Predictions of a model fitted to DFT for possibly hypothetical materials (not first-principles results)

ML-r2SCAN+U shifted to the HSE06 gap gives NiTiIrO6 (space group #163) an optical absorption edge at 1 μm⁻¹ (direct transitions only) of 1.6 eV.
ML-r²SCAN predicts that Sr2ZnCu4Sn3 (space group #115) has a solar-weighted absorptance of an optically thick sample of 37 %.
ML-r2SCAN shifted to the HSE06 gap gives CaLaAgSe3 (space group #62) a birefringence in the long-wavelength limit of 0.04.
ML-r²SCAN gives CeZn3B2 (space group #191) a spin polarization of the current of -27 %.